Machine-learning estimates, not calculations

tetragonal TiGa₃(001)/perovskite Ti₃AlN(100) junction by ML-predicted r2SCAN+rVV10 → work of separation 2.86 J/m²
Td-WTe₂(001)/monoclinic Hf₂Te(100) junction by ML-predicted r2SCAN+rVV10 → work of separation 0.76 J/m²